ML-r²SCAN gives trigonal Rh10Zn5Y9Sr6 in P312 a lowest plasma frequency of 1.87 eV.
ML-r²SCAN predicts that Mg2Al11Ga5Rh in Pmn21 has a lowest plasma frequency of 3.18 eV.
ML-r²SCAN predicts that orthorhombic Al9Pt2Nb3 in Immm has a lowest plasma frequency of 2.06 eV.
ML-r²SCAN predicts that hexagonal Ga2AgZr6 in P-62m has a lowest plasma frequency of 2.20 eV.
ML-r²SCAN predicts that orthorhombic Ni2Ta5Sc2Y3P3N3 in Pmm2 has a lowest plasma frequency of 1.20 eV.
ML-r²SCAN gives monoclinic Rh4TiCa3 in Pm a lowest plasma frequency of 3.08 eV.
ML-r2SCAN+rVV10 predicts that hexagonal Yb2BaS2 in P-6m2 has a lowest plasma frequency of 0.71 eV.
ML-r²SCAN predicts that orthorhombic Rh3Pd21Co8Ga16 in Ibam has a lowest plasma frequency of 2.73 eV.